Machine-learning estimates, not calculations

## alpha-quartz SiO2 (space group P3221), complex of a Cd_Si substitution and N on the O site
ML-HSE06 results
remark: shallow levels aren't counted
transition level for -2/-3 relative to the VBM: 5.71 eV

## wurtzite AlN, Te replacing a N atom next to a Be atom at an interstitial site
ML-estimated HSE06 results
remark: shallow levels aren't counted
ε(+3/+1) above the valence band maximum: 3.11 eV

## wurtzite GaN, Cl_i interstitial beside substitutional Si on the Ga sublattice
ML-HSE06 results
remark: shallow levels aren't counted
(+2/+1) level measured from the valence band maximum: 1.83 eV

## bixbyite In2O3, Cu on In's site next to N on O's site
ML-HSE06 results
remark: shallow levels aren't counted
+2/+1 level, VBM-referenced: 1.35 eV

## diamond cubic Si (space group Fd-3m), interstitial Li next to interstitial vanadium (V, which isn't a vacancy)
ML-estimated HSE results
remark: shallow levels aren't counted
charge-state transition level (+2/+1) referenced to the VBM: 0.53 eV

## ferroelectric orthorhombic HfO2, Sn at a Hf site beside C substituting for Hf
ML-predicted HSE06 results
remark: shallow levels aren't counted
+1/0 level relative to the VBM: 1 eV

## wurtzite ZnO, nearest-neighbour pair of As occupying one Zn site and interstitial Zn
ML-HSE06 results
remark: shallow levels aren't counted
(+2/+1) level measured from the valence band maximum: 2.11 eV

## anatase TiO2, C on Ti's site next to Mo on Ti's site
surrogate HSE06 results
remark: shallow levels aren't counted
+4/+3 level relative to the VBM: 0.34 eV

## α-Al2O3 (space group R-3c), fluorine substituting for oxygen paired with an extra, interstitial copper atom
ML-HSE06 results
remark: shallow levels aren't counted
transition level above valence band (+2/0): 6.23 eV

## zinc-blende InP (space group F-43m), substitutional C on the P site directly beside a single In atom replacing P
ML-estimated HSE06 results
remark: shallow levels aren't counted
position of the -1/-2 level above the VBM: 1.3 eV

## BN (space group F-43m), vacancy on the B site paired with a Fe atom at an interstitial site
surrogate HSE06 results
remark: shallow levels aren't counted
E(+2/+1) − E_VBM: 0.07 eV

## monoclinic ZrO2 (space group P21/c), complex of iron on the zirconium site and germanium at a zirconium site
estimated HSE06 results
remark: shallow levels aren't counted
+1/0 level relative to the VBM: 0.92 eV